Neither calculated nor measured, every value below is a machine-learned model's estimate of what the named method would find. Some random noise has been added.

Estimated interface segregation energy (lowest-energy interface site minus semiconductor bulk site) for one Ru atom in an interstitial position in the interfacial region of Hf5Ge3/Si(111) (remark: an idealized interface) (ML-predicted r2SCAN): about -2.8 eV.
In ML-predicted HSE06, the neutral binding energy (referenced to the two isolated neutral defects, positive if pairing is favoured) associated with one N atom in place of a host As atom paired with Te at a site normally held by As at nearest-neighbour distance in BAs is 1.3 eV.
If ML-predicted HSE06 is used for interstitial vanadium immediately neighbouring the Mo_Sn substitutional defect in rutile SnO2, the resulting pair dissociation energy (energy needed to split the neutral pair into isolated neutral defects) is 3.0 eV.
Property: pair binding energy (energy of the isolated neutral defects minus that of the neutral pair); system: the nearest-neighbour configuration of a single Hf atom replacing Si and Re occupying one Si site in silicon; ML-predicted HSE06 value: 1.9 eV.
